These calculated values have been blurred a little, so none is exact.

Modelling Pb in place of Ge or Si at the interface of Si0.5Ge0.5 on Ge(001) (1.55×10¹⁴ per cm²) (remark: the alloy is an ordered stand-in) with approximate r2SCAN, one finds that the band offset shift (Si0.5Ge0.5 − Ge) is 0.0 eV.
The table lists the approximate r²SCAN+rVV10 with HSE06 band edges barrier height for holes going from the film to the substrate for an In4Sn3O12 (001) (P-1)/cesium azide (110) (I4/mcm) heterostructure as -0.78 eV.
Note on B migration by the vacancy mechanism in CoSi2 (Fm-3m, fluorite-type, on Si's site, paired with a vacancy of Si): ΔEm for 3D migration with approximate r2SCAN is 1.52 eV.
In the approximate HSE06+SOC description of indium antimonide/InGaSb (In fraction 0.8125), coherently strained to (001)-oriented InSb (remark: a layer has next to no gap), the barrier height for electrons going from the first layer to the second layer is 0.09 eV.
We consider the Nb–H complex (Nb(Zr)–H(i)) in monoclinic ZrO2 (#14), for which the approximate HSE06 E(+2/+1) - E_VBM is about 3.55 eV.
Estimated Em in the (0 0 1) plane for Fe(i) diffusion in hexagonal La2O3 (#164, q=+3, unpaired electrons: 5) (remark: The lowest form's or the saddle's largest moves, in the smaller cell and then in HSE06, add up to over 0.8 Å, so HSE06's value is less sure) (approximate r2SCAN): 0.53 eV.
We report the approximate HSE06+SOC barrier height for holes going from the first layer to the second layer for Cd0.25Mg0.75Se0.75Te0.25/Zn0.375Cd0.625Se0.625Te0.375, coherently strained to (110)-oriented GaSb as about -0.6 eV.
If you need the E(Sb site, 1st atomic layer of GaSb) − E(main interface site) for P in place of Sb at the interface of InAs on GaSb(001) (1.33×10¹⁴ per cm²), approximate HSE06 gives 0.02 eV.
In this work, the interfacial work of separation for a BaMg2P2 (0001) (P-3m1)/lanthanum aluminate (01-12) (R-3c) junction at the approximate r²SCAN+rVV10 level is about 1.46 J/m².
Entry for Ba in Ta at 700 K: approximate r2SCAN ΔG_seg at grain boundaries = about -1.92 eV.
System: aluminum arsenide/Al0.375Ga0.625As0.6875Sb0.3125, coherently strained to (001)-oriented In0.5625Al0.4375P; functional: approximate HSE06+SOC; barrier height for holes going from the first layer to the second layer: -0.80 eV.
For the O-on-As substitutional defect at the interface of AlAs on (001)-oriented GaAs (1.56×10¹⁴ per cm²) (remark: a nearly equal site gives another shift), the interfacial segregation energy relative to bulk GaAs at the approximate r2SCAN level of theory is about -1.1 eV.
In the approximate r2SCAN description of Cl migration by the vacancy mechanism in MoS2 (P63/mmc, bulk 2H, on S's site, paired with a vacancy of S, charge +1) (remark: In r2SCAN, at the highest saddle, a mostly empty level lies below the host's valence edge, so the defect may not quite hold this charge there), the highest transition-state energy among solute hops is about 2.73 eV.
